Surrogate-model predictions

estimated HSE06 gives Be on Al's site next to Cl on O's site in α-Al2O3 [R-3c] (remark: shallow levels aren't counted) a (+1/0) donor level above the valence band of 0.83 eV.
ML-HSE06 gives Mn incorporated on the Hf sublattice paired with I incorporated on the O sublattice in ordered Hf$_{0.5}$Zr$_{0.5}$O$_2$ [Pc] (an ordered alloy) a binding energy of the complex (I$_\text{O}^{•}$ + Mn$_\text{Hf}$′ ⇌ (I$_\text{O}$-Mn$_\text{Hf}$)$^{×}$, positive means attraction) of 1.41 eV.
ML-estimated HSE06 predicts that interstitial Cr paired with a vacant Si site in α-quartz SiO$_2$ (remark: shallow levels aren't counted) has a (−3/−4) transition level above the valence band of 7.59 eV.
estimated HSE06 gives W migration by the interstitial mechanism in HfO2 [Pca21] (polar orthorhombic, charge +4) a migration barrier of 2.93 eV.
surrogate r2SCAN predicts that diffusion of the Zr$_\text{B}$-Va$_\text{B}$ complex in BAs [F$\bar{4}$3m] (zinc-blende, -1 charge state) has a migration barrier of 3.69 eV.
surrogate HSE06 predicts that Ti on Si's site next to Ti on Si's site in β-Si3N4 [P63/m] has a binding energy of the complex (Ti$_\text{Si}$′ + Ti$_\text{Si}^{×}$ ⇌ (Ti$_\text{Si}$-Ti$_\text{Si}$)′, positive means attraction) of 0.35 eV.
surrogate HSE06 predicts that interstitial vanadium paired with interstitial Si in 4H-SiC has a binding energy of the complex (Si$_\text{i}^{•}$ + vanadium$_\text{i}^{•}$ ⇌ (Si$_\text{i}$-vanadium$_\text{i}$)$^{••}$, positive means attraction) of 1.72 eV.
surrogate HSE06 gives interstitial Cu paired with Cl incorporated on the O sublattice in monoclinic Ga$_2$O$_3$ a binding energy of the complex (Cl$_\text{O}^{•}$ + Cu$_\text{i}$′ ⇌ (Cl$_\text{O}$-Cu$_\text{i}$)$^{×}$, positive means attraction) of 0.74 eV.
ML-predicted HSE06 gives Lu incorporated on the Mo sublattice paired with F incorporated on the S sublattice in 2H-MoS$_2$ a binding energy of the complex (Fermi level at the conduction band minimum, positive means attraction) of 0.82 eV.
surrogate HSE06 predicts that Sc incorporated on the Al sublattice paired with Cd incorporated on the Al sublattice in AlN has a binding energy of the complex (Fermi level at the conduction band minimum, positive means attraction) of 0.03 eV.
estimated HSE06 predicts that interstitial Fe paired with Zn incorporated on the Ga sublattice in GaAs has a binding energy of the complex (Zn$_\text{Ga}$′ + Fe$_\text{i}^{•}$ ⇌ (Zn$_\text{Ga}$-Fe$_\text{i}$)$^{×}$, positive means attraction) of 0.49 eV.
ML-HSE06 gives interstitial Fe next to interstitial O in cubic Y2O3 [Ia-3] a binding energy of the complex (Fe$_\text{i}^{•••}$ + O$_\text{i}^{×}$ ⇌ (Fe$_\text{i}$-O$_\text{i}$)$^{•••}$, positive means attraction) of 0.29 eV.
surrogate HSE06 gives P incorporated on the Zr sublattice paired with Ni incorporated on the Zr sublattice in monoclinic ZrO$_2$ [P2$_1$/c] a binding energy of the complex (Fermi level at the host's own trapped hole's level, positive means attraction) of 0.24 eV.
estimated HSE06 gives interstitial N paired with Lu incorporated on the Be sublattice in α-BeO (remark: shallow levels aren't counted) a (0/−2) transition level above the valence band of 6.51 eV.
estimated r2SCAN gives Lu migration by the vacancy mechanism in BN [F-43m] (zinc-blende, on B's site, paired with a vacancy of B, charge -3) a migration barrier of 3.75 eV.
ML-r2SCAN gives Si hopping between interstitial positions in GaP (+2 charge state) a migration barrier of 1.18 eV.
surrogate HSE06 predicts that In incorporated on the Zn sublattice paired with Fe incorporated on the Zn sublattice in ZnO has a binding energy of the complex (Fe$_\text{Zn}^{×}$ + In$_\text{Zn}^{•}$ ⇌ (Fe$_\text{Zn}$-In$_\text{Zn}$)$^{•}$, positive means attraction) of 0.08 eV.
ML-HSE06 gives diffusion of the N$_\text{O}$-Va$_\text{O}$ complex in GeO$_2$ [P4$_2$/mnm] (rutile, -1 charge state) a migration barrier of 3.81 eV.
surrogate HSE06 predicts that Zr migration by the interstitial mechanism in Si [Fd-3m] (diamond-cubic, charge 0) has a migration barrier of 2.19 eV.
ML-predicted r2SCAN predicts that Hf hopping between interstitial positions in ordered In$_{0.5}$Ga$_{0.5}$As [P$\bar{4}$m2] (ordered zinc-blende, +2 charge state) has a migration barrier of 1.15 eV.
surrogate r2SCAN gives Nb hopping between interstitial positions in ZrSiO$_4$ [I4$_1$/amd] (zircon-type, +3 charge state) a migration barrier of 0.56 eV.
ML-estimated HSE06 predicts that Cl hopping between interstitial positions in TiO$_2$ [I4$_1$/amd] (anatase, +3 charge state) has a migration barrier of 1.48 eV.
surrogate HSE06 predicts that N on P's site next to interstitial Mn in zinc-blende InP [F-43m] (remark: shallow levels aren't counted) has a (+2/+1) double donor level above the valence band of 0.39 eV.
surrogate HSE06 gives interstitial O paired with interstitial Mn in cuprite Cu$_2$O a binding energy of the complex (Mn$_\text{i}^{•}$ + O$_\text{i}^{×}$ ⇌ (Mn$_\text{i}$-O$_\text{i}$)$^{•}$, positive means attraction) of 1.48 eV.